* Na3Cd2SbO6 (space group No. 15): ML-r2SCAN meta-GGA (remark: without LO-TO splitting) highest zone-center phonon frequency 582 cm⁻¹